# A fitted model's guesses for real and hypothetical materials (not calculations)

InAs/In0.25Ga0.75As0.5Sb0.5 on GaSb(110); ML-HSE06 + SOC (remark: this method failed a lab check); conduction band lineup (In0.25Ga0.75As0.5Sb0.5 measured from InAs): 0.31 eV
Sc4AuCd3 (space group P4/mmm); ML-r2SCAN meta-GGA; formation energy per atom: -0.46 eV per atom
Cr2B9P13 (space group P3m1); ML-HSE06 hybrid DFT; high-frequency relative permittivity: 12.6
orthorhombic BaPt2In2 (space group Pnma, No. 62), (111) face; ML-r2SCAN meta-GGA; work function Φ: 3.18 eV
tetragonal VIrSbO6 (space group P42nm, No. 102), (110) face; ML-r2SCAN+U; ionization potential: 5.95 eV
GaSb/amorphous SrZrO3 interface; ML-r2SCAN with hybrid band edges (remark: a learned potential made the glass; this method failed a lab check); conduction band lineup (SrZrO3 measured from GaSb): 2.08 eV
Pt3Sn/diamond (111); ML-r2SCAN meta-GGA; interfacial energy γ: 3.69 J/m^2
single-layer MoSe2/amorphous Zr0.2Ti0.8O2 interface; ML-r2SCAN with hybrid band edges (remark: a learned potential made the glass; this method failed a lab check); conduction band lineup (Ti0.8Zr0.2O2 measured from MoSe2): 0.18 eV
MgWO4 (−111)–Al3Sc (111) interface; ML-r2SCAN+rVV10 with HSE06 band edges; n-type SBH: 0.54 eV
hexagonal BaAl12O19 (space group P63/mmc, No. 194); ML-r2SCAN meta-GGA; high-frequency dielectric constant ε∞ (r2SCAN): 3.10
GaN/Mg0.375Zn0.625O on ZnO(10−10); ML-HSE06 + SOC (remark: this method failed a lab check); conduction band lineup (Mg0.375Zn0.625O measured from GaN): 0.17 eV
orthorhombic Cr3Cu2Pd13Rh (space group Pmmm, No. 47); ML-r2SCAN meta-GGA; Drude plasma energy ħΩ_p: 3.34 eV
tetragonal CaLa2Mg5 (space group I4/mmm, No. 139), (114) face; ML-r2SCAN meta-GGA; surface energy: 0.80 J/m^2
orthorhombic Ba4Nb14O23 (space group Cmmm, No. 65); ML-r2SCAN meta-GGA; Drude plasma energy ħΩ_p: 2.08 eV
PdCu3 (100) on MgAs4 (100); ML-r2SCAN+rVV10 with HSE06 band edges (remark: this method failed a lab check); n-type SBH: 0.87 eV
LaRu2 (100) on ZnAl2S4 (110); ML-r2SCAN+rVV10 with HSE06 band edges (remark: this method failed a lab check); n-type SBH: 0.79 eV
cubic Sc4Ti4FeTeSe8 (space group P-43m, No. 215); ML-r2SCAN meta-GGA; formation energy per atom: -1.37 eV per atom
HoGaO3 (space group Ia-3); ML-HSE06 hybrid DFT (remark: 4f levels left out); predicted band gap: 4.96 eV
monoclinic TlAlSnSe3 (space group P21/m, No. 11); ML-r2SCAN meta-GGA; electron effective mass m*: 0.37 m0
junction between PbSn0.25Hf0.75O3 and LaScO3, strained to BaTi0.25Ge0.75O3 (001); an ML model of a dielectric-dependent hybrid + SOC (remark: this method failed a lab check); valence band lineup (PbHf0.75Sn0.25O3 measured from LaScO3): 0.64 eV
(Al2O3)0.488(HfO2)0.45(Ta2O5)0.062 glass; ML-r2SCAN+rVV10 (remark: a learned potential made the glass); formation energy per atom: -3.36 eV per atom
monoclinic Ca6Pr3Lu6Mg6Ru2 (space group P21, No. 4); ML-r2SCAN meta-GGA; Drude plasma energy ħΩ_p: 1.60 eV
Na2BeSiSe4 (space group C2); ML-r2SCAN meta-GGA; electron effective mass m*: 0.57 m0
OsO2/CdZnTe2 (110); ML-r2SCAN meta-GGA; interfacial energy γ: -0.33 J/m^2
monoclinic Fe3Si4 (space group C2/m, No. 12), (11-2) face; ML-r2SCAN meta-GGA; surface energy: 1.59 J/m^2
junction between Ca0.5Pb0.5Zr0.5Hf0.5O3 and CaHfO3, strained to BaSnO3 (001); an ML model of a dielectric-dependent hybrid + SOC (remark: this method failed a lab check); conduction band lineup (CaHfO3 measured from Ca0.5Pb0.5Zr0.5Hf0.5O3): 0.68 eV
Al8As16Te60Se16 glass (at.%); ML-r2SCAN+D3 (remark: a learned potential made the glass); formation energy per atom: -0.02 eV per atom
Mg(0001) on PbF2(111) (fluorite structure); ML-r2SCAN+rVV10 with HSE06 band edges; n-type SBH: 1.50 eV
Zr26C32N37H5 glass (at.%, ρ = 3.094 g/cm³); ML-r2SCAN+rVV10 (remark: a learned potential made the glass); formation energy per atom: -0.54 eV per atom
Ti0.89Sr0.11O1.129N0.507 glass; ML-r2SCAN+rVV10 (remark: a learned potential made the glass); tensile modulus: 136 GPa
tetragonal ordered Cd0.2Zn0.8Te (space group I-4m2, No. 119), (001) face; ML-r2SCAN+rVV10; surface energy: 0.51 J/m^2
monoclinic Y4Hf5N10 (space group C2/m, No. 12), (10-2) face; ML-r2SCAN meta-GGA; work function Φ: 2.06 eV